Estimates, from a fitted model

Yes — the room-temperature ML-estimated highest phonon frequency of SbSAu is 320 cm-1. In what follows, the ML-estimated highest Γ-point phonon frequency of Hf0.33Ti0.67GeO4 is taken as 991 cm⁻¹. Correction: the ML-estimated highest Raman-active frequency of SrMo<sub>3</sub>Sb<sub>2</sub>O<sub>14</sub> is 1021 cm⁻¹.